Approximate values from a learned model for known or invented materials

- KTa0.5Nb0.5O3–CaSnO3 heterointerface, strained to Y0.5Bi0.5Al0.25Sc0.75O3 (001): an ML model of a dielectric-dependent hybrid with spin–orbit coupling (remark: this method failed a lab check) VBM of KTa0.5Nb0.5O3 relative to CaSnO3 0.70 eV
- La0.5Y0.5Al0.5In0.5O3–KSbO3 heterointerface, strained to PbTiO3 (001): an ML model of a dielectric-dependent hybrid with spin–orbit coupling (remark: this method failed a lab check) VBM of La0.5Y0.5Al0.5In0.5O3 relative to KSbO3 0.20 eV
- β-Al0.5In0.25Ga1.25O3–β-AlIn0.5Ga0.5O3 heterointerface, strained to β-Al0.75Ga1.25O3 (010): an ML model of a dielectric-dependent hybrid with spin–orbit coupling (remark: this method failed a lab check) VBM of β-Al0.5In0.25Ga1.25O3 relative to β-AlIn0.5Ga0.5O3 0.13 eV
- β-Al0.75In0.25GaO3/β-Al1.25Ga0.75O3 on β-Ga2O3(−201): an ML model of a dielectric-dependent hybrid with spin–orbit coupling (remark: this method failed a lab check) VBM of β-Al0.75In0.25GaO3 relative to β-Al1.25Ga0.75O3 0.34 eV